Estimates, from a fitted model

For each compound: ML-estimated bandgap [eV]; ML-estimated thermal conductivity κ [W/(m K)]; ML-estimated maximum zone-centre phonon frequency [cm⁻¹]; ML-estimated volume per atom [Å³]; ML-estimated Debye temperature [K]
CsCd4Ga5O12 = 2.9, 4.07, 745, 13.7, 341
Ba1.724H2.447Cl0.9I0.1 = 3.2, 1.74, 939, 21, 238
RbVP2S6 = 1.7, 1.36, 628, 24, 204
Ba2NiW0.4S0.6O6 = 3.3, 2.13, 1000, 13.6, 370
Zn0.82Mg2.18P2 = 1.8, 2.75, 353, 19.3, 416
CsErCdO3 = 3.7, 1.64, 557, 17.3, 273
InAs0.27Sb0.73 = 0.12, 6.3, 205, 32, 215
Rb1.8Na0.2Se2 (P-62m) = 1.8, 0.498, 250, 38, 150
In2FeO4 = 2.0, 7.4, 646, 12.6, 408
AlP0.54Sb0.46 = 1.8, 16.7, 427, 24, 374
SrSe2 = 1.8, 1.75, 239, 28, 232
CaYCuSe3 = 2.0, 1.44, 217, 23, 245
CdPbO3 = 1.9, 4.48, 552, 13.9, 283
Ba(ZnN)2 (I4/mcm) = 1.4, 3.41, 542, 15.7, 343
Tl0.8K1.2S = 2.2, 1.14, 217, 31, 157
Ba2Cd(BiO2)6 = 2.6, 0.83, 634, 17.6, 217
BN0.97S0.03 = 5.6, 155, 1339, 8.2, 1302
YS2 = 2.2, 2.88, 418, 20, 349
C0.8N0.2 = 3.2, 63, 1901, 10.0, 639
Na0.5SiPb1.7325Sn0.0175S4 = 2.2, 0.60, 601, 24, 203
K0.5Na0.5AsSe2 = 1.9, 0.89, 278, 28, 171
Cr2H4B6S13 = 2.6, 4.98, 1930, 17.4, 297
Sn2SbS1.64Se0.36I3 (Cmcm) = 1.5, 0.478, 283, 33, 147
SnB1.98Sr0.02O3F2 = 5.2, 7.0, 1030, 10.5, 450